# Learned estimates of DFT results for real and hypothetical materials

With ML-r2SCAN, we obtain for ZrCuB2PtO8 in R-3 an average electron effective mass of 13 m_0. Calculations on the interface between crystalline CrMo and a-Al$_{2}$O$_{3}$ with ML-r2SCAN (remark: a learned potential made the glass; this method failed a lab check) yield an EWF of 4.1 eV. With ML-r2SCAN, we obtain for the (112) surface of Ba2IrO4 in I4/mmm a workfunction of 3.3 eV. Calculations on Ni$_{4}$Mn$_{3}$YO$_{12}$ in Im$\bar{3}$ with ML-r²SCAN+U yield an incompressibility of 216 GPa. With ML-r²SCAN+rVV10, we obtain for Zn$_{2}$SnCs$_{2}$S$_{4}$ in C2/m a m$_{h}$ of 1.1 m_0. With ML-r²SCAN+rVV10, we obtain for K3Rb3SeI4 in Immm (remark: without LO-TO splitting) a highest Γ-point phonon frequency of 142 cm^-1. With ML-r2SCAN, we obtain for Cs2Co9Bi6Te30 in P-31m a shear modulus of elasticity of 14 GPa. Calculations on PdSn$_{4}$ on top of InP (100) with ML-r²SCAN with HSE06 band edges (remark: this method failed a lab check) yield an electron injection barrier of 0.4 eV. With ML-PBEsol+U, we obtain for Mn$_{3}$Li$_{2}$F$_{8}$ in P$\bar{1}$ an optical dielectric constant of 2.3. With ML-r²SCAN+rVV10, we obtain for amorphous Cu78Hf13Si9 oxide (remark: a learned potential made the glass) a modulus of elasticity of 84 GPa. With ML-r²SCAN+rVV10 with HSE06 band edges, we obtain for P42/nmc ZrO2(001) on P2/c InTaO4(010) a valence-band offset (ZrO$_{2}$ minus InTaO$_{4}$) of 0.0 eV. Calculations on the HgAg$_{2}$GeTe$_{2}$S$_{2}$(100) surface in C2 with ML-RPBE yield a ΔE_H (RPBE) of 0.9 eV. Calculations on InBi$_{7}$Ge$_{6}$O$_{24}$ in R3 with ML-HSE06 yield a predicted band gap of 4.6 eV. With ML-r²SCAN+rVV10, we obtain for Im-3m Li(100) on Imma MgB7(011) (remark: this method failed a lab check) an interface separation energy of 2.5 J m-2. Calculations on O on S's site in Cu2BeGeS4 in I-42m with ML-HSE06 (remark: further charges may be stable) yield an E(0/1+) - E$_{VBM}$ of 0.0 eV. With ML-r²SCAN+rVV10, we obtain for double-layer MnTi (remark: this method failed a lab check) a separation work of 0.40 J m-2. Calculations on YAs on top of ZnO (000$\bar{1}$) with ML-r2SCAN yield a γ$_{int}$ of -1.8 J m-2. Calculations on TmLaTl$_{2}$Se$_{4}$ in P2/m with ML-r²SCAN+rVV10 yield an incompressibility of 42 GPa. With ML-HSE06 + spin-orbit coupling, we obtain for the In$_{x}$Ga$_{1-x}$As (x = 0.6875)/In$_{x}$Al$_{1-x}$As (x = 0.3125) interface grown on In$_{0.375}$Al$_{0.625}$As(001) (remark: this method failed a lab check) a valence-band offset (In$_{0.6875}$Ga$_{0.3125}$As minus In$_{0.3125}$Al$_{0.6875}$As) of 0.4 eV. Calculations on PrGeSbO$_{6}$ in P$\bar{3}$1c with ML-r2SCAN yield a m$_{h}$ of 5 m_0. Calculations on amorphous silicon aluminum titanium oxide (Al/(Si+Al+Ti) = 0.37, Ti/(Si+Al+Ti) = 0.06) with an ML model of a learned potential yield a mass density of 2.4 g/cm3. Calculations on Li5OsO5 in C2/m with ML-r²SCAN+U yield a shear modulus of elasticity of 68 GPa. Calculations on single-layer WSe$_{2}$ in contact with NiAl (110) with ML-r²SCAN+rVV10 yield an unrelaxed separation energy per unit area of 0.6 J m-2. Calculations on Hg$_{2}$TlCs$_{3}$Br$_{8}$ in P$\bar{3}$m1 with ML-HSE06 yield a predicted band gap of 2.7 eV. With ML-r2SCAN, we obtain for the Ni$_{4}$YP$_{2}$(111) surface in P4$_{2}$/mnm a workfunction of 3.9 eV. Calculations on KTaO3/LaScO3 on BaSn0.5Ti0.5O3(001) with an ML model of a dielectric-dependent hybrid + spin-orbit coupling (remark: this method failed a lab check) yield a conduction-band offset (LaScO$_{3}$ minus KTaO$_{3}$) of 2.5 eV. Calculations on Cs$_{3}$As (caesium arsenide) in P6$_{3}$/mmc with ML-r2SCAN yield a predicted band gap of 0.2 eV. With ML-r2SCAN, we obtain for Zn$_{2}$SrOTe$_{2}$ in R3m (remark: without LO-TO splitting) a highest Γ-point phonon frequency of 554 cm^-1. With ML-r2SCAN, we obtain for a neutral N monovacancy in Ti$_{3}$TaN$_{4}$ in Pm$\bar{3}$m (N-rich) an energy of formation of 2.3 eV. Calculations on the IrFe$_{8}$(110) surface in I4/mmm with ML-r2SCAN yield a workfunction of 4.8 eV. Calculations on Zr$_{3}$S$_{4}$O$_{14}$ in P$\bar{1}$ with ML-r²SCAN+U yield a predicted band gap of 3.6 eV. Calculations on an isolated Ir solute atom in bcc hafnium metal with ML-r2SCAN yield a solution energy E$_{sol}$ (elemental solute reference) of -1.1 eV.